At the ML-DFT-r2SCAN level, La<sub>5</sub>ZnAl<sub>4</sub> (#123) shows a unscreened plasma energy of free electrons of 3.0 eV.

According to ML-DFT-r2SCAN, Ba4FeSb3O12 (Im-3m) has a unscreened plasma energy of free electrons of 2.5 eV.

At the ML-DFT-r2SCAN level, Ca<sub>2</sub>In<sub>6</sub>SiAg<sub>4</sub>Au<sub>2</sub> (#14) shows a unscreened plasma energy of free electrons of 4.6 eV.

According to ML-DFT-r2SCAN, CrMn<sub>2</sub>AlC (#123) has a unscreened plasma energy of free electrons of 2.7 eV.

According to ML-DFT-r2SCAN, BaRu (#194) has a unscreened plasma energy of free electrons of 3.3 eV.

At the ML-DFT-r2SCAN level, Cu6ZnSn (I41/amd) shows a unscreened plasma energy of free electrons of 8.0 eV.

At the ML-DFT-r2SCAN level, CaTi2Ga2 (C2/m) shows a unscreened plasma energy of free electrons of 2.2 eV.

According to ML-DFT-r2SCAN, TaNbHg<sub>2</sub> (#123) has a unscreened plasma energy of free electrons of 5.0 eV.

At the ML-DFT-r2SCAN level, BaZn4Ag4 (Pnma) shows a unscreened plasma energy of free electrons of 4.0 eV.

At the ML-DFT-r2SCAN level, Ca2Th2Sc2Al3Ni8 (R3m) shows a unscreened plasma energy of free electrons of 3.0 eV.

At the ML-DFT-r2SCAN level, BaNiIr (#71) shows a unscreened plasma energy of free electrons of 3.1 eV.

At the ML-DFT-r2SCAN level, SrAu<sub>4</sub>Ga<sub>4</sub> (#137) shows a unscreened plasma energy of free electrons of 5.0 eV.

According to ML-DFT-r2SCAN, GdPdGe (#59) has a unscreened plasma energy of free electrons of 2.7 eV.

At the ML-DFT-r2SCAN level, Nb3CSe3 (P21/m) shows a unscreened plasma energy of free electrons of 2.5 eV.

At the ML-DFT-r2SCAN level, CuMnIn<sub>4</sub>S<sub>8</sub> (#216) shows a unscreened plasma energy of free electrons of 1.3 eV.

At the ML-DFT-r2SCAN level, Ba4InSn3Au40 (P1) shows a unscreened plasma energy of free electrons of 3.7 eV.

At the ML-DFT-r2SCAN level, Sn5Ge (Cmmm) shows a unscreened plasma energy of free electrons of 8.2 eV.

According to ML-DFT-r2SCAN, RuPtAl<sub>2</sub> (#225) has a unscreened plasma energy of free electrons of 4.5 eV.

At the ML-DFT-r2SCAN level, TaFe<sub>4</sub>Zn<sub>3</sub> (#47) shows a unscreened plasma energy of free electrons of 3.5 eV.

According to ML-DFT-r2SCAN, CaRh2Se2 (C2/m) has a unscreened plasma energy of free electrons of 2.7 eV.

According to ML-DFT-r2SCAN, Au3Zn2Sb2 (C2/m) has a unscreened plasma energy of free electrons of 5.7 eV.

At the ML-DFT-r2SCAN level, BaSrZn<sub>3</sub>Ag<sub>3</sub> (#194) shows a unscreened plasma energy of free electrons of 4.9 eV.

According to ML-DFT-r2SCAN, Mn<sub>3</sub>ZnAu<sub>4</sub> (#47) has a unscreened plasma energy of free electrons of 5.7 eV.

At the ML-DFT-r2SCAN level, Ca<sub>3</sub>ScRh<sub>4</sub> (#25) shows a unscreened plasma energy of free electrons of 4.2 eV.